# Output of a DFT surrogate (not simulated directly)

ML-r2SCAN run on amorphous Mg58Ge42 oxynitride with 6% N (remark: a learned potential made the glass) finished: formation energy = -2.41 eV per atom
ML-r2SCAN+rVV10 with HSE06 band edges run on Pca21 CoAsS(010) on F-43m BeSe(110) finished: Ev(CoAsS) - Ev(BeSe) = 0.07 eV
ML-r2SCAN run on Sr3Be3Zn2O8 (space group I4/mmm) finished: optical dielectric constant calculated with r2SCAN = 3.52
ML-r2SCAN with HSE06's shift run on melt-quenched amorphous BSiPOx (B:Si:P = 53:39:8) (remark: a learned potential made the glass; this method failed a lab check) finished: estimated optical band gap (Tauc) = 8.05 eV
ML-r2SCAN+U and HSE06 run on Ni4MnF10 (space group R-3m) finished: static k value = 5.61
ML-r2SCAN+rVV10 run on SrTiO3(100)/MnSe(100) (remark: this method failed a lab check) finished: work of separation per unit area = 1.32 J/m^2
ML-r2SCAN+rVV10 run on GeAs2O7 (space group P4_2/m) finished: formation energy per atom = -1.40 eV per atom
ML-r2SCAN run on Ti6Ge2C (space group P-3m1) finished: rigidity modulus = 69 GPa
ML-r2SCAN with HSE06 band edges run on MgEr on a Ge(100) substrate (remark: this method failed a lab check; 4f levels left out) finished: Ec − EF at the interface = 0.27 eV
ML-r2SCAN run on YCuTe2 (space group C2/m) finished: rigidity modulus = 24.5 GPa
ML-r2SCAN+rVV10 run on Hg4Ga2Te6ClBr (space group P21) finished: estimated band gap = 1.15 eV
ML-r2SCAN+rVV10 with HSE06 band edges run on NbAs(001)/KHgF3(100) Schottky contact (remark: this method failed a lab check) finished: Ec − EF at the interface = -0.24 eV